Estimates for ideal, clean interfaces

With surrogate r2SCAN+rVV10, we obtain for a Na(111) (Im-3m)/HfRu(111) (Pm-3m) stack a work of separation of 1.57 J/m².

With surrogate r2SCAN+rVV10, we obtain for a ZrRh3(100) (Pm-3m)/Ir(111) (Fm-3m) stack a work of separation of 5.07 J/m².

Calculations on Sr(111) on matlockite-structured BiOCl(001) with surrogate r2SCAN+rVV10 (remark: this method failed a lab check: a work of adhesion's change between two substrates) yield a work of separation of 0.84 J/m².

Calculations on a La(110) (Fm-3m)/ThIr5(0001) (P6/mmm) stack with surrogate r2SCAN+rVV10 yield a work of separation of 4.64 J/m².

Calculations on a Hf2Ge(112) (I4/mcm)/Ar(110) (Fm-3m) stack with surrogate r2SCAN+rVV10 (remark: this method failed a lab check: work of separation) yield a work of separation of 0.15 J/m².

Calculations on Amm2 BaTiO3(100) on Imma Zn2SnO4(001) [spinel (100)] with surrogate r2SCAN+rVV10 yield a work of separation of 1.52 J/m².

Calculations on a TaS2(0001) (P6_3/mmc)/Ca3SiO(110) (Pnma) stack with surrogate r2SCAN+rVV10 (remark: this method failed a lab check: work of separation) yield a work of separation of 1.73 J/m².

Calculations on R-3c GaF3(0001) on R-3 NaBiO3(0001) with surrogate r2SCAN+rVV10 yield a work of separation of 0.44 J/m².

Calculations on a TaIr3(110) (Pm-3m)/Ga2Se3(010) (Cc) stack with surrogate r2SCAN+rVV10 (remark: this method failed a lab check: work of separation) yield a work of separation of 2.57 J/m².

With surrogate r2SCAN+rVV10, we obtain for P63/mmc Ti2GaN(0001) on P63/mmc Ti(0001) a work of separation of 4.96 J/m².

With surrogate r2SCAN+rVV10, we obtain for I-42m V3S(110) on Fm-3m LaTe(100) a work of separation of 1.36 J/m².

Calculations on an ErMg(111) (Pm-3m)/Li2CeP2(0001) (P-3m1) stack with surrogate r2SCAN+rVV10 (remark: this method failed a lab check: work of separation) yield a work of separation of 1.44 J/m².

With surrogate r2SCAN+rVV10, we obtain for a V3Sn(100) (Pm-3n)/VH2(110) (Fm-3m) stack a work of separation of 3.4 J/m².

Calculations on a TbAs(100) (Fm-3m)/PtSi(100) (Pnma) stack with surrogate r2SCAN+rVV10 yield a work of separation of 1.7 J/m².

With surrogate r2SCAN+rVV10, we obtain for a Mo3Ga(111) (Pm-3n)/ThN(111) (Fm-3m) stack a work of separation of 3.81 J/m².

With surrogate r2SCAN+rVV10, we obtain for a HfH2(101) (I4/mmm)/Ba3As2O8(0001) (R-3m) stack (remark: this method failed a lab check: work of separation) a work of separation of 0.32 J/m².